RbAmPaCuS4 (P4mm) | ML-r2SCAN meta-GGA | predicted band gap E_g 0.00 eV
Mn3RhO5 (Immm) | ML-r2SCAN meta-GGA | predicted band gap E_g 0.04 eV
YCr6Ge (P-4m2) | ML-r2SCAN meta-GGA | predicted band gap E_g 0.00 eV
YLi5Te4 (C2/c) | ML-r2SCAN+rVV10 | predicted band gap E_g 1.77 eV
SrNb (Pm-3m) | ML-r2SCAN+rVV10 | predicted band gap E_g 0.00 eV
HfTiCSe (P-3m1) | ML-r2SCAN meta-GGA | predicted band gap E_g 0.00 eV
Eu2BiS4 (Pnma) | ML-r2SCAN meta-GGA | predicted band gap E_g 0.00 eV
CrInN2 (R-3m) | ML-DFT (PBEsol) | predicted band gap E_g 0.36 eV
Ba4InO2 (P-421m) | ML-r2SCAN+rVV10 | predicted band gap E_g 0.00 eV
Ni2GaZn (P21/m) | ML-r2SCAN meta-GGA | predicted band gap E_g 0.00 eV
Ra3Fe3NbSi2O14 (P321) | ML-r2SCAN+U | predicted band gap E_g 2.87 eV
Pd6AlSnSi (P-6) | ML-DFT (PBEsol) | predicted band gap E_g 0.00 eV